Machine-learning estimates, not calculations

Formula, System, Functional, Fixed-charge binding energy for C_N(-1) + Sr_Si(-2) → C_N–Sr_Si(-3) [eV]
β-Si3N4, single C atom replacing N paired with Sr at a site normally held by Si at nearest-neighbour distance, surrogate HSE06, -1.77